Output of a DFT surrogate for known or invented materials (not simulated directly)

When largely disordered ScV on amorphous HfO2 with 4.5 O/nm² between them is calculated with ML-r2SCAN (remark: a learned potential made the glass), the unrelaxed work of separation is 3.96 J/m².
When amorphous Nb0.8Mg0.2O1.89N0.21 on GaN is calculated with ML-r2SCAN with hybrid band edges (remark: a learned potential made the glass; this method failed a lab check), the electron barrier is 0.72 eV.